A fitted model's guesses for possibly hypothetical materials

| crystal | space group | system | method | remark | (0/1+) level relative to the valence band maximum [eV] |
|---|---|---|---|---|---|
| tetragonal MgCdSn2As4 | I-4 | P_Sn center | ML-r²SCAN+rVV10 with HSE06 band edges | further charges may be stable | 0.83 |
| tetragonal AgZn2GaSe4 | I-42m | Fe_Zn center | ML-HSE06 | further charges may be stable | 0.21 |
| Ba2Ge | Pnma | Sb on Ge's site | ML-HSE06 | further charges may be stable | 0.31 |
| orthorhombic Ga8SbAs7 | Pmn21 | As_i center | ML-HSE06 | further charges may be stable | 0.27 |